Estimates from a network trained on simulations (not calculations).

[ML-r²SCAN+U] tetragonal Na₃CaO₅ (sodium calcium oxide) (space group I4̄m2): incompressibility = 59 GPa